| Formula | Symmetry | System | Theory | Remark | Result |
|---|---|---|---|---|---|
| orthorhombic K2HoF5(102) | Pnma, orthorhombic | - | ML-r2SCAN meta-GGA | 4f levels left out | ionization energy 7.32 eV |
| interface of β-Al0.75In0.5Ga0.75O3 with β-(Al0.75In0.25)2O3 (substrate: β-Al0.5In0.25Ga1.25O3(010)) | - | - | an ML model of a dielectric-dependent hybrid + SOC | this method failed a lab check | electron barrier from the first layer into the second 0.86 eV |
| amorphous SiO2/HfO2 with an oxide layer of 75% P and 25% Sm | - | - | ML-r2SCAN meta-GGA | a learned potential made the glass; this method failed a lab check; the HfO2 is largely crystalline | threshold shift -0.457 V |
| amorphous SiO2/HfO2 stack with an oxide layer whose cations are 75% strontium and 25% mercury | - | - | ML-r2SCAN meta-GGA | a learned potential made the glass; this method failed a lab check; the HfO2 is largely crystalline | threshold shift -1.199 V |
| tetragonal YBi2O4I | P4/mmm, tetragonal | - | ML-r2SCAN meta-GGA | without LO-TO splitting | highest zone-center phonon 532 cm⁻¹ |
| triclinic C11H6ClN4O3Re | P-1, triclinic | - | ML-r2SCAN+rVV10 | - | bulk modulus 13.8 GPa |
| Pd(001) on LaInO3(010) (orthorhombic perovskite structure) | - | - | ML-r2SCAN+rVV10 with HSE06 band edges | - | electron barrier 2.48 eV |
| In0.0625Al0.4375Ga0.5As/AlAs on InP(001) | - | - | ML-HSE06 + SOC | this method failed a lab check | hole barrier from the first layer into the second 0.32 eV |
| single-layer α-In2Se3 (tetrahedral In down) in contact with Mg(0001) | - | - | ML-r2SCAN+rVV10 | - | unrelaxed work of separation 1.00 J/m² |
| YGa2 on O-terminated diamond(111) | - | - | ML-r2SCAN with HSE06 band edges | this method failed a lab check | electron barrier 4.42 eV |
| monoclinic C20H19Br | Pc, monoclinic | - | ML-r2SCAN+rVV10 | - | hole mass 7.5 m_e |
| film of In(101) on GaAs(110), coincidence cell 2 | - | - | ML-r2SCAN+rVV10 | this method failed a lab check | work of separation 0.76 J/m² |
| monoclinic Na2SrMg(PO4)2(110) | C2/c, monoclinic | from the bulk band edges | ML-r2SCAN meta-GGA | - | ionization energy 6.21 eV |
| N22H16O2 | Pc | - | ML-r2SCAN+rVV10 | - | formation energy -0.06 eV per atom |
| hexagonal ordered KSe0.75S0.25 | P6_3mc, hexagonal | neutral V_{S} center, S-rich regime | ML-r2SCAN+rVV10 | - | formation energy 1.35 eV |
| tetragonal KBa3Sn2TaO10 | P4/nmm, tetragonal | Ag_{K} center | ML-r2SCAN with HSE06 band edges | further charges may be stable | transition level above valence band (0/-1) 3.61 eV |
| orthorhombic EuSeO4(001) | Cmcm, orthorhombic | - | ML-r2SCAN meta-GGA | - | work function 4.25 eV |
| AgIn5Se8(001) contacted by ThP(100) | - | - | ML-r2SCAN+rVV10 with HSE06 band edges | this method failed a lab check | electron barrier 0.06 eV |
| hexagonal AlRuP(11-20) | P-62m, hexagonal | - | ML-r2SCAN meta-GGA | - | surface energy 1.37 J/m² |
| orthorhombic Sc3Ga3Rh2Sn | Amm2, orthorhombic | - | ML-r2SCAN meta-GGA | - | plasma frequency 3.45 eV |
| YIr contact on Si(100), with interfacial Hf | - | - | ML-r2SCAN with HSE06 band edges | this method failed a lab check | electron barrier 0.22 eV |
| monoclinic MgSeO4·H2O | C2/c, monoclinic | - | ML-HSE06 hybrid DFT | - | electronic permittivity 2.54 |
| a-Al–Si–O (32.1 at.% Al, 6.6 at.% Si and 61.3 at.% O) | - | - | an ML model of a learned potential | - | density 2.82 g/cm³ |
| Ca2Au7InAs3 | I-4m2 | - | ML-r2SCAN meta-GGA | - | bulk modulus 92 GPa |
| film of RbErO2(0001) on CaZn2P2(0001) | - | - | ML-r2SCAN+rVV10 | this method failed a lab check | work of separation 0.26 J/m² |
| NiMgPO3I | P-1 | - | ML-r2SCAN+rVV10 | - | bulk modulus 40.5 GPa |
| single-layer GeS in contact with NiTe2 | - | - | ML-r2SCAN+rVV10 | - | unrelaxed work of separation 0.36 J/m² |
| rhombohedral ordered Ba0.5Ca0.5O | R-3m, rhombohedral | - | ML-r2SCAN meta-GGA | - | static dielectric constant 29.3 |
| orthorhombic Mg3SnAs6 | Pnn2, orthorhombic | - | ML-r2SCAN+rVV10 | - | shear modulus 24.6 GPa |
| P3121 Te(10-10) on Fm-3m ScN(100) | - | - | ML-r2SCAN+rVV10 with HSE06 band edges | - | valence offset (film less substrate) 0.26 eV |
| a-AsSbSe (atomic ratio As:Sb:Se = 14:9:77) | - | - | an ML model of a learned potential | - | density 4.45 g/cm³ |
| monoclinic Tl2Cu2Zr3S8 | Cc, monoclinic | - | ML-r2SCAN meta-GGA | - | shear modulus 23.4 GPa |